crystal  symmetry  theory  VB1–VB2 splitting in the spin channel of the VBM [eV]
Y2Zr4V3As3O24  I-4m2  ML-r²SCAN+U  0.011
Mn3VCl8  R-3m  ML-r²SCAN+U+rVV10  0.000
FrNpBr6  R-3m  ML-r²SCAN+rVV10  0.061
CsMoReO7  Cc  ML-r²SCAN+U  0.002
MnAs4S7  C2/m  ML-r²SCAN+rVV10  0.053
CuSb2Ru2F16  P2_1/c  ML-r²SCAN+rVV10  0.008
Ni4Te3Se3O12  I-4  ML-r²SCAN+rVV10  0.030
Nd3Ir3PdF23  P2_1/c  ML-r²SCAN  0.001
Cs2UI2Br4  I4/mmm  ML-r²SCAN+U  0.002
K3CeY2S6  C2/m  ML-r²SCAN+rVV10  2.134
RbCoF6  P-1  ML-r²SCAN+U  0.295
Ag2V3ThS6  P-62m  ML-r²SCAN  0.016
KGdSiS4  P63mc  ML-r²SCAN  0.015
CsIr(AsO4)2  P2_1/c  ML-r²SCAN  0.012
Ni3ClF5  Cmmm  ML-r²SCAN+U  0.055
Ba3CuTa2O9  C2/m  ML-r²SCAN  0.307
K2NiCl3F  Immm  ML-r²SCAN+U  0.072
CuPdO2  Cmme  ML-r²SCAN+U  0.162
CaSrAgFeO6  Pc  ML-r²SCAN+U  0.004
Li4CrAl3O12  P1  ML-r²SCAN+U  0.114
C20H30MnN16O4Se2  P-1  ML-r²SCAN+rVV10  0.176
MnB4O6Cl2  P212121  ML-r²SCAN+U  0.003
LiGe2VO6  P2_1/c  ML-r²SCAN+U  0.000
VCrGeO6  P4_2nm  ML-r²SCAN  0.011
Cu3(VO4)2  R3  ML-r²SCAN  0.027
Al2VO4  Cmcm  ML-r²SCAN+U  0.006
IrPtF6  R-3  ML-r²SCAN  0.011
Rb4La3NpS8  R-3m  ML-r²SCAN+rVV10  0.004
Y3NiAlS7  Fmm2  ML-r²SCAN  0.004
BaRaMnSe3  P-1  ML-r²SCAN+rVV10  0.019
CrTlSe2  P1  ML-r²SCAN  0.226
KVO(PO4)  Pnma  ML-r²SCAN+U  0.000